PO2F (#9) / ML-r²SCAN / strongest infrared line wavenumber 1122 cm⁻¹